The numbers that follow are not calculations or measurements: all are machine-learned estimates of what the specified method would give. Some random noise has been added.

Our ML-r2SCAN estimate of the interfacial work of separation for the Sn(100)/HfGeO₄(001) stack with an amount of Mg equivalent to 0.60 ML between the layers (remark: not checked against measurements) is 1.2 J/m^2.
This section concerns Ni₂Si on SiGe(001) with As on the Si sublattice at the interface (remark: an idealized interface), whose interfacial segregation energy (energy at the preferred interface site, taking the semiconductor interior as zero) in ML-r2SCAN is -0.99 eV.
Note on an interface between ScZn and Si(001) containing the O_i defect (remark: an idealized interface): segregation energy with ML-r2SCAN is -1.8 eV.
The ML-HSE06 data give the association energy for neutral defects (positive means attraction) for a nearest-neighbor Se$_{O}$–Sb$_{O}$ pair in rutile germanium(IV) oxide (#136) as 0.1 eV.
For the dopant segregation energy (best interface site relative to the semiconductor interior, negative if the interface is preferred) of an extra Ni atom between lattice sites at the Si(110) face beneath a layer of IrO₂ (remark: an idealized interface), ML-r2SCAN yields about -1.0 eV.
For the binding energy of the complex (neutral pair from neutral constituents, positive if bound) for a Cr–H defect pair (Cr_Ge–H_Ge) in germanium, the ML-HSE06 value is about 1.56 eV.
For Mn on Si's site next to interstitial Cl in diamond cubic Si (Fd-3m), we find the ML-HSE06 binding energy for neutral pair from neutral constituents (isolated defects minus complex) to be 0.61 eV.
According to ML-HSE06, the association energy for neutral defects (positive if bound) for a H-for-Te substitution complexed with a Sr-for-Cd substitution in zinc-blende CdTe (F-43m) equals about 1.05 eV.
Going by ML-r2SCAN+rVV10, the work of separation (relaxed, with the impurity staying on whichever surface gives the lower energy) for an interface holding H at an areal density of 11.0 nm^-2 between Cd(0001) and V-terminated SrVO₃(001) (remark: this method has passed no lab check, and failed one on pairs that react) should be 0.46 J/m^2.
In the case of the Sc–Ba complex (Sc_Ge–Ba_Si) in zinc-blende Si₀.₅Ge₀.₅ (#216, an ordered alloy), the binding energy (positive if they attract) (between neutral defects) from ML-HSE06 is about 2.69 eV.
Within the ML-r2SCAN approximation, the work of separation (relaxed separated slabs minus the joined interface, per unit area, with the impurity on its preferred side) for TiSi(210) coated with TiN(001), with S at a coverage of 1/3 ML at the boundary (remark: not checked against measurements) takes the value about 0.67 J/m^2.
For the pairing energy (neutral defects, positive means attraction) of a Mo–F defect pair (MoGe–FGe) in germanium, ML-HSE06 yields 1.7 eV.
